Machine-learning estimates, not calculations

{"compound": "Ge", "system": "substitutional Si dopant neighboring interstitial vanadium", "method": "ML-estimated HSE06 hybrid DFT", "E_b for p-type limit, E_F = E_v (positive if bound) [eV]": 0.04}
{"compound": "monoclinic HfO2", "space_group": "P21/c", "system": "Lu at a site normally held by Hf paired with Co at an interstitial site at nearest-neighbour distance", "method": "estimated HSE06", "defect-pair binding energy for Lu_Hf(-1) + Co_i(-1) → Lu_Hf–Co_i(-2) [eV]": 0.02}
{"compound": "diamond cubic Si", "space_group": "Fd-3m", "system": "interstitial Cu beside a P_Si substitution", "method": "ML-estimated HSE06", "pair binding energy for a Fermi level at the conduction band's bottom [eV]": 0.45}
{"compound": "α-quartz SiO2", "system": "complex of boron replacing a silicon atom and beryllium on the silicon site", "method": "estimated HSE06", "binding energy of the pair in charge state +1 [eV]": 1.58}
{"compound": "4H-SiC", "system": "Mg on the Si sublattice with interstitial F as its nearest neighbour", "method": "ML-HSE06", "binding energy (positive if they attract) (Mg_Si(-2) + F_i(-1) → Mg_Si–F_i(-3)) [eV]": -0.52}
{"compound": "hexagonal GaN", "system": "N at an interstitial site directly beside substitutional Ba on the Ga site", "method": "ML-HSE06", "binding energy at E_F = the valence band's top [eV]": 1.19}
{"compound": "monoclinic ZrO2", "system": "1NN complex of substitutional Be on the Zr site with substitutional Ti on the Zr site", "method": "ML-HSE06", "binding energy associated with Be_Zr(-2) + Ti_Zr(-1) → Be_Zr–Ti_Zr(-3) [eV]": -0.17}
{"compound": "zinc-blende InP", "space_group": "F-43m", "system": "O on P's site next to interstitial vanadium (V, which isn't a vacancy)", "method": "ML-predicted HSE06 hybrid DFT", "complex binding energy for neutral defects (positive = bound) [eV]": 1.04}
{"compound": "2H-WS2", "system": "vacant S site and one Al atom in place of a host W atom side by side", "method": "ML-predicted HSE06", "binding energy of the -1 complex [eV]": 0.42}
{"compound": "zinc-blende GaP", "space_group": "F-43m", "system": "O in place of one P atom paired with a Cl_i interstitial", "method": "ML-HSE06", "binding energy associated with O_P(+1) + Cl_i(-1) → O_P–Cl_i(0) [eV]": 1.91}
{"compound": "In0.5Ga0.5As, with In and Ga in alternate (001) planes (the real alloy is mostly random)", "system": "1NN complex of substitutional Ti on the Ga site with a single Ga vacancy", "method": "ML-HSE06", "binding energy in the neutral charge state [eV]": 1.06}
{"compound": "rhombohedral LaAlO3", "space_group": "R-3c", "system": "substitutional Sn on the Al site paired with Sb at a site normally held by La at nearest-neighbour distance", "method": "surrogate HSE06", "pair binding energy (Sb_La(0) + Sn_Al(+1) → Sb_La–Sn_Al(+1)) [eV]": 0.2}
{"compound": "rutile TiO2", "system": "yttrium in place of one titanium atom next to interstitial chromium", "method": "ML-HSE06", "binding energy for all-neutral constituents [eV]": 2.94}
{"compound": "β-Ga2O3", "system": "Ta at a Ga site beside Sc on the Ga site", "method": "ML-HSE06", "charge-neutral pair binding energy [eV]": 0.15}
{"compound": "wurtzite BeO", "system": "nearest-neighbor pair of zinc replacing a beryllium atom and calcium replacing a beryllium atom", "method": "surrogate HSE06", "binding energy for E_F pinned at mid-gap [eV]": 0.01}
{"compound": "α-Al2O3", "space_group": "R-3c", "system": "Sn in place of one Al atom beside a C_Al substitution", "method": "surrogate HSE06", "association energy for C_Al(-3) + Sn_Al(-1) → C_Al–Sn_Al(-4) [eV]": 1.8}